Neural-network predictions for real and hypothetical materials.

Formula & Functional & Remark & Result \\
\hline
amorphous Nb35Se65 & ML-r2SCAN with HSE06's shift & a learned potential made the glass; this method failed a lab check & estimated Tauc gap 1.79 eV \\
AuZn(110)/Cu$_{3}$NbSe$_{4}$(100) & ML-r2SCAN+rVV10 & this method failed a lab check & work of separation 0.88 J/m² \\